ML estimates (not calculations)

Task: estimate the ML-r2SCAN result for a-Te-Ge-Se (22 at.% Ge and 3 at.% Se, balance Te) (remark: a learned potential made the glass).
Answer: static dielectric constant 27.4